Estimates, from a fitted model

Each compound, then its ML-estimated thermal conductivity [W/(cm K)]
Nb2.29Pt1.71 0.105
CaF1.9Br0.1 0.0442
Li2 Mo1 O6 Re1 [P2_1/c, No. 14] 0.0301
Ru1 Si2 0.168
Cs9ZnGeAs5 0.00425
Ga1.9In0.1S3 0.0208
LaSbTe2O 0.0119
Cd1 Lu1 Mo2 O12 Rb7 0.0084